Machine-learning estimates, not calculations

SiC (P63mc), Ru migration by the vacancy mechanism, 4H, on Si's site, paired with a vacancy of Si, charge 0
functional: estimated r²SCAN
migration barrier: 5.09 eV

alpha-Al2O3 (R-3c), O_{i}–F_{i} complex
functional: ML-predicted HSE
association energy for Fermi energy at the conduction band edge (> 0 is attractive): 0.03 eV

zinc-blende GaAs (F-43m), H_{i}–Mo_{Ga} complex
functional: surrogate HSE
remark: shallow levels aren't counted
(0/+1) charge transition level above the VBM: 0.71 eV

C (Fd-3m), P on C's site next to Sb on C's site
functional: ML-HSE
remark: shallow levels aren't counted
(0/+1) charge transition level above the VBM: 3.44 eV

monoclinic HfO2 (P21/c), Ca on Hf's site next to Ni on Hf's site
functional: estimated HSE
association energy for Ca_{Hf} (q = -2) + Ni_{Hf} (q = 0) ⇌ (Ca_{Hf}–Ni_{Hf}) (q = -2) (> 0 is attractive): 0.59 eV

molybdenite (MoS2) (P63/mmc), F_{i}–C_{Mo} complex
functional: ML-HSE
association energy for C_{Mo} (q = -1) + F_{i} (q = -1) ⇌ (C_{Mo}–F_{i}) (q = -2) (> 0 is attractive): -0.05 eV

2H-WS2 (P63/mmc), C_{W}–C_{S} complex
functional: surrogate HSE
association energy for C_{S} (q = 0) + C_{W} (q = 0) ⇌ (C_{S}–C_{W}) (q = 0) (> 0 is attractive): 0.88 eV

tetragonal ZrO2 (P42/nmc), migration of the Hf_{Zr}–V_{Zr} pair, 4- charge state
functional: ML-predicted r²SCAN
migration barrier: 3.27 eV

ZnTe (F-43m), Li_{i}–F_{Te} complex
functional: estimated HSE
association energy for Fermi energy at the valence band edge (> 0 is attractive): -0.07 eV

orthorhombic YF3 (Pnma), migration of the Ga_{F}–V_{F} pair, 5+ charge state
functional: surrogate HSE
migration barrier: 1.97 eV

wurtzite GaN (P63mc), Hf_{Ga}–F_{N} complex
functional: surrogate HSE
association energy for Fermi energy at the conduction band edge (> 0 is attractive): 0.52 eV

beta-Ga2O3, O_{i}–Te_{O} complex
functional: ML-predicted HSE
association energy for Fermi energy at the conduction band edge (> 0 is attractive): 0.72 eV

Si-I, Fe_{i}–Sn_{Si} complex
functional: surrogate HSE
association energy for Fermi energy at the conduction band edge (> 0 is attractive): -0.01 eV

diamond-cubic Ge, Li_{i}–Sb_{Ge} complex
functional: ML-predicted HSE
association energy for Sb_{Ge} (q = +1) + Li_{i} (q = +1) + 2 e⁻ ⇌ (Sb_{Ge}–Li_{i}) (q = 0) (> 0 is attractive): -0.08 eV

HfZrO4 (Pc), W_{Hf}–Sc_{Hf} complex, ordered alloy structure
functional: ML-predicted HSE
remark: shallow levels aren't counted
(0/+1) charge transition level above the VBM: 3.25 eV

anatase TiO2 (I41/amd), Mg on Ti's site next to interstitial Cl
functional: ML-estimated HSE
association energy for Mg_{Ti} (q = -2) + Cl_{i} (q = 0) ⇌ (Mg_{Ti}–Cl_{i}) (q = -2) (> 0 is attractive): 0.45 eV

bixbyite In2O3, Ti_{In}–Fe_{In} complex
functional: ML-predicted HSE
association energy for Fermi energy at the conduction band edge (> 0 is attractive): 0.47 eV

cubic BAs, Fe_{i}–Ti_{B} complex
functional: ML-HSE
association energy for Ti_{B} (q = 0) + Fe_{i} (q = 0) ⇌ (Ti_{B}–Fe_{i}) (q = 0) (> 0 is attractive): 0.51 eV

wurtzite AlN, vanadium interstitial adjacent to Al-site Hf
functional: estimated HSE
remark: shallow levels aren't counted
(+2/+3) charge transition level above the VBM: 1.95 eV

InGaZnO4 (P2/m), Na_{In}–Li_{Ga} complex, ordered alloy structure
functional: surrogate HSE
remark: shallow levels aren't counted
(-1/0) charge transition level above the VBM: 0.91 eV

alpha-quartz SiO2 (P3221), Be on Si's site next to interstitial Na
functional: estimated HSE
remark: shallow levels aren't counted
(-1/0) charge transition level above the VBM: 1.95 eV

zinc-blende GaSb, Zn_{Ga}–K_{Ga} complex
functional: ML-HSE
association energy for K_{Ga} (q = -2) + Zn_{Ga} (q = -1) ⇌ (K_{Ga}–Zn_{Ga}) (q = -3) (> 0 is attractive): -0.43 eV

2H-WSe2, Be_{i}–Cd_{W} complex
functional: surrogate HSE
remark: shallow levels aren't counted
(-1/0) charge transition level above the VBM: 0.92 eV

HfSiO4 (I41/amd), Na_{i}–Lu_{Si} complex
functional: estimated HSE
remark: shallow levels aren't counted
(-2/0) charge transition level above the VBM: 6.54 eV

fluorite CaF2, Al_{Ca}–Ag_{Ca} complex
functional: ML-predicted HSE
remark: shallow levels aren't counted
(+1/+2) charge transition level below the CBM: 8.54 eV

wurtzite ZnO (P63mc), interstitial Br (Br_{i}) diffusion, 3+ charge state
functional: surrogate HSE
migration barrier: 1.03 eV

SnO (P4/nmm), H migration by the interstitial mechanism, tetragonal, charge -1
functional: surrogate r²SCAN
migration barrier: 0.56 eV